# Neural-network predictions for possibly hypothetical materials (not simulated directly)

[ML-r²SCAN+rVV10 shifted to the HSE06 gap] Ag2MgSnSe4 (I-42m, #121): coefficient of direct absorption for 589 nm light = 9.6 per μm
[ML-r²SCAN shifted to the HSE06 gap] Na2BeSiSe4 (C2/c): coefficient of direct absorption for 589 nm light = 0.0 per μm
[ML-r²SCAN+rVV10 shifted to the HSE06 gap] C16H12Br2MgAs4 (P-1, #2): coefficient of direct absorption for 589 nm light = 0.0 per μm
[ML-r²SCAN shifted to the HSE06 gap] LaAlGeO5 (I-4m2, #119): coefficient of direct absorption for 589 nm light = 0.0 per μm
[ML-r²SCAN+U shifted to the HSE06 gap] InTaTeO6 (P-31c): coefficient of direct absorption for 589 nm light = 0.0 per μm
[ML-r²SCAN shifted to the HSE06 gap] BaNb2O3(AsO4)2 (R-3m, #166): coefficient of direct absorption for 589 nm light = 0.0 per μm
[ML-r²SCAN shifted to the HSE06 gap] Ba2LaAlS5 (Cmc21, #36): coefficient of direct absorption for 589 nm light = 0.0 per μm
[ML-r²SCAN+rVV10 shifted to the HSE06 gap] Na2Rb3Br5 (C2/m, #12): coefficient of direct absorption for 589 nm light = 0.0 per μm
[ML-r²SCAN shifted to the HSE06 gap] NaCa2CuS3 (R3m, #160): coefficient of direct absorption for 589 nm light = 0.0 per μm
[ML-r²SCAN shifted to the HSE06 gap] LiGeSiN3 (Cc, #9): coefficient of direct absorption for 589 nm light = 0.0 per μm
[ML-r²SCAN shifted to the HSE06 gap] HfSnSi2O7 (C2, #5): coefficient of direct absorption for 589 nm light = 0.0 per μm
[ML-r²SCAN shifted to the HSE06 gap] K3La(AsO4)2 (P-3m1): coefficient of direct absorption for 589 nm light = 0.0 per μm
[ML-r²SCAN+rVV10 shifted to the HSE06 gap] C12H10Cl2CdN2 (P-1, #2): coefficient of direct absorption for 589 nm light = 0.0 per μm
[ML-r²SCAN shifted to the HSE06 gap] Li2PtGeS4 (C2): coefficient of direct absorption for 589 nm light = 0.0 per μm
[ML-r²SCAN+rVV10 shifted to the HSE06 gap] BaBLiSe3 (P-42m, #111): coefficient of direct absorption for 589 nm light = 0.0 per μm
[ML-r²SCAN+rVV10 shifted to the HSE06 gap] BaNd2ZnO5 (I4/mcm, #140): coefficient of direct absorption for 589 nm light = 0.0 per μm
[ML-r²SCAN+U+rVV10 shifted to the HSE06 gap] PbCdBeCl6 (P-31c): coefficient of direct absorption for 589 nm light = 0.0 per μm
[ML-r²SCAN shifted to the HSE06 gap + spin-orbit coupling] Fr2IBr (R-3m): coefficient of direct absorption for 589 nm light = 0.0 per μm
[ML-r²SCAN+rVV10 shifted to the HSE06 gap] C8F12I2 (C2/c): coefficient of direct absorption for 589 nm light = 0.0 per μm
[ML-r²SCAN shifted to the HSE06 gap] H4IrO5 (I4, #79): coefficient of direct absorption for 589 nm light = 9.0 per μm
[ML-r²SCAN+U shifted to the HSE06 gap] InCrO3 (R-3, #148): coefficient of direct absorption for 589 nm light = 0.0 per μm
[ML-r²SCAN shifted to the HSE06 gap] AgCu3TiTe4 (P-43m, #215): coefficient of direct absorption for 589 nm light = 4.2 per μm
[ML-r²SCAN+rVV10 shifted to the HSE06 gap] NaAuPaTe3 (Cmcm): coefficient of direct absorption for 589 nm light = 3.1 per μm
[ML-r²SCAN shifted to the HSE06 gap] Y3Sc3CrWN10 (C222, #21): coefficient of direct absorption for 589 nm light = 12.2 per μm
[ML-r²SCAN+rVV10 shifted to the HSE06 gap] TlScPbBr6 (P312, #149): coefficient of direct absorption for 589 nm light = 0.0 per μm
[ML-r²SCAN shifted to the HSE06 gap] SnBiO2F (P21/m, #11): coefficient of direct absorption for 589 nm light = 0.0 per μm
[ML-r²SCAN+rVV10 shifted to the HSE06 gap] Cs2Na2ThTe4 (C2/m, #12): coefficient of direct absorption for 589 nm light = 0.0 per μm
[ML-r²SCAN+rVV10 shifted to the HSE06 gap] AsS3 (Cm): coefficient of direct absorption for 589 nm light = 0.0 per μm
[ML-r²SCAN shifted to the HSE06 gap] Li6PICl2 (C2/m): coefficient of direct absorption for 589 nm light = 0.0 per μm
[ML-r²SCAN+U shifted to the HSE06 gap] RbMnN2O7 (P21/c, #14): coefficient of direct absorption for 589 nm light = 0.0 per μm
[ML-r²SCAN shifted to the HSE06 gap] In8Si3SnS7 (P-1): coefficient of direct absorption for 589 nm light = 20.1 per μm
[ML-r²SCAN+U shifted to the HSE06 gap] InMoF6 (Fm-3m, #225): coefficient of direct absorption for 589 nm light = 0.0 per μm